These calculated values have been blurred a little, so none is exact.

The (0/-2) defect level above the top of the valence band obtained with approximate HSE06 for substitutional Ga on the Mg site complexed with substitutional N on the O site (Ga(Mg)–N(O)) in MgO is about 6.17 eV.
Our approximate r2SCAN+rVV10 estimate of the ideal work of separation (W_sep) for orthorhombic Sr2PdO3(101) covered by zircon-type HfSiO4(100) is 1.18 J/m2.
As for Ca migration by the vacancy mechanism in Al2O3 (R-3c, corundum, on Al's site, paired with a vacancy of Al, charge -4) (remark: 2 of the search's elastic bands or relaxations gave no result, which could hide a lower path; The guest and the vacancy have formal charges of one sign, so they may repel, and be kept together only by the definition), the maximum E_saddle among steps that move the dopant with approximate r²SCAN comes out at 2.6 eV.
With approximate HSE06, the three-dimensional migration energy for Mn diffusing interstitially in Si (+1 charge state, unpaired electrons: 4) is 0.7 eV.
Within approximate PBE0, the complex binding energy for B(Si)′ + N(O)^•••• → (B(Si)-N(O))^••• (positive if bound) for substitutional B on the Si site complexed with substitutional N on the O site (B(Si)–N(O)) in zircon-type HfSiO4 comes to about 4.6 eV.
